Estimates from a network trained on simulations for real and hypothetical materials (not simulated directly).

ML-DFT-r2SCAN predicts that Y3Ga2Au7 in Cmmm has a Drude plasma energy (maximum over directions) of 5.1 eV.
ML-DFT-r2SCAN predicts that MgPtCu$_2$ in No. 119 has a Drude plasma energy (maximum over directions) of 7.4 eV.
ML-DFT-r2SCAN predicts that Y3Hf3ZrAl in Imm2 has a Drude plasma energy (maximum over directions) of 3.0 eV.
ML-DFT-r2SCAN gives VTa$_2$Ni$_3$ in No. 11 a Drude plasma energy (maximum over directions) of 3.3 eV.
ML-DFT-r2SCAN gives Zn2Ga3Al7 in P2/m a Drude plasma energy (maximum over directions) of 9.3 eV.
ML-DFT-r2SCAN gives Dy$_3$RuZn in No. 69 a Drude plasma energy (maximum over directions) of 3.3 eV.
ML-r2SCAN+rVV10 gives Ba$_2$ScIr$_3$Co$_4$ in No. 160 a Drude plasma energy (maximum over directions) of 2.5 eV.
ML-DFT-r2SCAN gives Nb4Ir2Mn3 in P-3m1 a Drude plasma energy (maximum over directions) of 2.7 eV.
ML-DFT-r2SCAN gives Rh12Ni3Si in P4/mmm a Drude plasma energy (maximum over directions) of 5.0 eV.
ML-DFT-r2SCAN predicts that NbPt$_3$Zn$_2$ in No. 123 has a Drude plasma energy (maximum over directions) of 6.0 eV.
ML-DFT-r2SCAN gives Ba$_2$Ga$_2$Ni$_3$Os in No. 183 a Drude plasma energy (maximum over directions) of 3.4 eV.
ML-DFT-r2SCAN predicts that Rh2Al3 in P4/m has a Drude plasma energy (maximum over directions) of 5.0 eV.
ML-DFT-r2SCAN gives Zr$_3$Sn in No. 63 a Drude plasma energy (maximum over directions) of 2.8 eV.
ML-DFT-r2SCAN predicts that Ca$_3$PtMg$_2$ in No. 65 has a Drude plasma energy (maximum over directions) of 4.7 eV.
ML-r2SCAN+rVV10 predicts that Cu6Si4SbTe8 in R-3m has a Drude plasma energy (maximum over directions) of 2.5 eV.
ML-DFT-r2SCAN gives Sc$_2$PdSi in No. 63 a Drude plasma energy (maximum over directions) of 4.2 eV.
ML-DFT-r2SCAN predicts that ZrNi$_2$Rh in No. 119 has a Drude plasma energy (maximum over directions) of 4.3 eV.
ML-DFT-r2SCAN predicts that MnIr$_4$Pd$_2$Ru in No. 12 has a Drude plasma energy (maximum over directions) of 4.6 eV.
ML-DFT-r2SCAN predicts that La2Ag3CuSi4 in P-4m2 has a Drude plasma energy (maximum over directions) of 4.6 eV.
ML-r2SCAN+rVV10 gives BiIn$_4$SnS$_8$ in No. 160 a Drude plasma energy (maximum over directions) of 2.3 eV.
ML-DFT-r2SCAN gives La2Pd4Cu5 in Fmmm a Drude plasma energy (maximum over directions) of 3.8 eV.
ML-DFT-r2SCAN gives CaCuZn$_2$ in No. 63 a Drude plasma energy (maximum over directions) of 6.2 eV.
ML-DFT-r2SCAN predicts that VCd$_4$Pt$_2$ in No. 12 has a Drude plasma energy (maximum over directions) of 4.2 eV.
ML-DFT-r2SCAN gives Ti4GaCl in P4/mcc a Drude plasma energy (maximum over directions) of 2.9 eV.